These calculated values have been blurred a little, so none is exact

[approximate HSE06] monoclinic HfO2, complex of Ca replacing a Hf atom and Lu in place of one Hf atom (remark: the host may rearrange around Ca_Hf–Lu_Hf(+2); the host may rearrange around Ca_Hf–Lu_Hf(+1)): E(+2/+1) − E_VBM = 0.36 eV
[approximate HSE06] 4H-SiC, Ti-on-Si substitution directly beside substitutional Ga on the Si site: E(0/-1) − E_VBM = 0.18 eV
[approximate HSE06] rutile GeO2 (space group P42/mnm), Si on the Ge sublattice with a vacant O site as its nearest neighbour: thermodynamic charge transition level (+2/0) from the valence band = 2.83 eV
[approximate HSE06] InGaZnO4 (space group P2/m), complex of substitutional F on the O site and the N-on-O substitution at nearest-neighbour separation, an ordered alloy: +3/+1 level, VBM-referenced = 0.61 eV
[approximate HSE06] wurtzite ZnO, complex of an extra H atom between lattice sites and the Ga-on-Zn substitution at nearest-neighbour separation (remark: at or just beyond a band edge in HSE06): +2/0 level relative to the VBM = 2.72 eV
[approximate HSE06] alpha-Al2O3 (space group R-3c), nearest-neighbor pair of Ti at an Al site and a Mg atom occupying an Al site: location of ε(+1/0) above the valence band edge = 0.28 eV
[approximate HSE06] α-quartz SiO2, Mg-on-Si substitution and As on the Si sublattice on neighbouring sites (remark: the host may rearrange around As_Si–Mg_Si(+2); the host may rearrange around As_Si–Mg_Si(+1)): transition level above valence band (+2/+1) = 0.25 eV
[approximate HSE06] tetragonal rutile SnO2, complex of Zn substituting for Sn and a H_i interstitial: (0/-1) level measured from the valence band maximum = 1.07 eV
[approximate HSE06] Hf0.5Zr0.5O2 in hafnia's polar orthorhombic form, with Hf and Zr in alternate (001) planes, carbon on the oxygen site next to strontium substituting for hafnium: E(-2/-3) − E_VBM = 4.14 eV
[approximate HSE06] rhombohedral LaAlO3, one Mg atom in place of a host Al atom next to the La monovacancy: transition level above valence band (-3/-4) = 1.29 eV
[approximate HSE06] wurtzite GaN (space group P63mc), Mn_Ga substitution: transition level above valence band (+1/0) = 0.95 eV
[approximate HSE06] cubic In2O3, Be on In's site (remark: the host may rearrange around Be_In(+1)): transition level above valence band (+1/0) = 0.66 eV
[approximate HSE06] cuprite Cu2O, Cl-on-O substitution in the first coordination shell of the H interstitial: thermodynamic -1/-2 level above the valence band = 2.12 eV
[approximate HSE06] silicon, Pd-on-Si substitution and an interstitial H atom side by side: thermodynamic +1/0 level above the valence band = 0.47 eV